Estimates, from a fitted model

ML-estimated elastic stiffness constant C11 [GPa]
SrRbFeCrF$_{9}$ | 90
Mo$_{3}$Ge$_{7}$ | 300
LaMg$_{12}$Ru$_{4}$ | 110
Mn3MgNb2F9 | 140
cubic Mg$_{0.08}$Al$_{2}$Zn$_{0.7104}$Fe$_{0.18}$Ni$_{0.0296}$O$_{4}$ [Fd$\bar{3}$m, cubic] | 290
LaNi$_{4}$Sb$_{12}$ | 160
Ni0.95Si0.05 [Fm-3m] | 270
InN$_{0.99}$O$_{0.01}$ | 220